Surrogate-model predictions

polar orthorhombic HfO2, H atom at an interstitial site beside an extra, interstitial C atom
functional: ML-estimated HSE06
remark: shallow levels aren't counted
+5/+3 ionization level above the VBM: 2.84 eV